Surrogate-model predictions

According to ML-estimated hybrid DFT (HSE06), the Nb_Hf-Cuᵢ associate in monoclinic hafnia has a binding energy (positive if they attract) (Fermi level at mid-gap) of 0 eV. According to estimated hybrid DFT (HSE06), the Ti_Al-Cᵢ associate in corundum (aluminum oxide) has a binding energy (positive if they attract) (Ti_Al(+1) + C_i(+1) → Ti_Al–C_i(+2)) of -0.07 eV. At the surrogate hybrid DFT (HSE06) level, the C_O-Ge_Ga associate in monoclinic gallium(III) oxide (remark: shallow levels aren't counted) shows a transition level above valence band (0/-1) of 3.26 eV. At the estimated hybrid DFT (HSE06) level, the Se_O-Y_Ge associate in alpha-quartz germania shows a binding energy (positive if they attract) (Se_O(0) + Y_Ge(0) → Se_O–Y_Ge(0)) of 1.48 eV.